Output of a DFT surrogate for possibly hypothetical materials (not simulated directly).

According to an ML model of a learned potential, amorphous Ge26Ga9Se46Te19 has a density of 4.63 g/cc.